# Predictions of a model fitted to DFT (not calculations)

[ML-r2SCAN with HSE06 band edges] In2AsP(001) covered by VB (remark: this method failed a lab check): n-type SBH = -0.02 eV
[ML-r2SCAN with HSE06 band edges] α-Ga2O3(0001) covered by TiNi (remark: this method failed a lab check): n-type SBH = 0.00 eV
[ML-r2SCAN with HSE06 band edges] 3C-SiC(001) covered by NbSn2 (remark: this method failed a lab check): n-type SBH = 0.42 eV
[ML-r2SCAN with HSE06 band edges] InAlP2(110) covered by TiGe2 (remark: this method failed a lab check): n-type SBH = 0.98 eV